Output of a DFT surrogate:

With ML-r2SCAN meta-GGA, we obtain for Hf2Ga3/O-terminated diamond(001) an interfacial energy per unit area (γ_int) of -4.15 J m⁻².
With ML-r2SCAN meta-GGA, we obtain for GdSi2 on InAlP2(001) an interfacial energy per unit area (γ_int) of -0.53 J m⁻².
Calculations on PdGe/ZnS(001) with ML-r2SCAN meta-GGA yield an interfacial energy per unit area (γ_int) of 1.18 J m⁻².
Calculations on CoSi/CdZnTe2(110) with ML-r2SCAN meta-GGA yield an interfacial energy per unit area (γ_int) of 1.82 J m⁻².
Calculations on PtCoO2/AlAs(110) with ML-r2SCAN meta-GGA yield an interfacial energy per unit area (γ_int) of -3.37 J m⁻².
With ML-r2SCAN meta-GGA, we obtain for Sc2Pt/O-terminated diamond(001) an interfacial energy per unit area (γ_int) of -5.96 J m⁻².
Calculations on Co2Si/N-terminated diamond(001) with ML-r2SCAN meta-GGA yield an interfacial energy per unit area (γ_int) of 3.64 J m⁻².
Calculations on TiRu/diamond(111) with ML-r2SCAN meta-GGA yield an interfacial energy per unit area (γ_int) of 3.28 J m⁻².
Calculations on MgRh/InGaP2(001) with ML-r2SCAN meta-GGA yield an interfacial energy per unit area (γ_int) of -0.23 J m⁻².
With ML-r2SCAN meta-GGA, we obtain for NiAl on BP(110) an interfacial energy per unit area (γ_int) of 2.04 J m⁻².
With ML-r2SCAN meta-GGA, we obtain for Zr5Te4/6H-SiC(0001) an interfacial energy per unit area (γ_int) of 1.80 J m⁻².
Calculations on YZn/InP(110) with ML-r2SCAN meta-GGA yield an interfacial energy per unit area (γ_int) of -1.56 J m⁻².